| Crystal | Space group | Case | Theory | Remark | Result |
|---|---|---|---|---|---|
| ordered Sn0.75Si0.25O2 | P21/m | - | ML-r²SCAN+U | - | modulus of elasticity in shear 97 GPa |
| intermetallic Tb2RhIr | Fm-3m | - | ML-r2SCAN | 4f levels left out | estimated band gap 0.00 eV |
| ordered Hf2Al0.5Ga0.5NiSbPt | P-1 | temperature: 300 | ML-r2SCAN | - | directionally averaged lattice thermal conductivity κ_l at room temperature for a monoisotopic composition (Peierls–Boltzmann equation, r2SCAN) 6.9 W/m·K |
| TiS2/monolayer WS2 | - | - | ML-r²SCAN+rVV10 | - | W_ad (unrelaxed) 0.28 J/m2 |
| C8H10BrN3O2 | Cc | - | ML-r²SCAN+rVV10 | - | effective mass of holes 8.7 mₑ |
| Ca4Co5Te3O18 | C2/c | - | ML-r²SCAN+U | - | effective mass of holes 14.7 mₑ |
| Zn2MnSnO6 | P-1 | - | ML-r2SCAN | - | E_f -1.75 eV atom⁻¹ |
| Sn3P4 | I-42m | - | ML-r2SCAN | - | E_f 0.02 eV atom⁻¹ |